Surrogate-model predictions

Q: What does ML-r2SCAN+rVV10 give for I4/mcm Mo2B(001) on P63/mmc Os(10-10)?
A: The ideal work of separation is 6.32 J/m².

Q: What does ML-r2SCAN+rVV10 give for La(111) on LaScO3(010) (orthorhombic perovskite structure) (remark: this method failed a lab check: a work of adhesion's change between two substrates)?
A: The ideal work of separation is 2.07 J/m².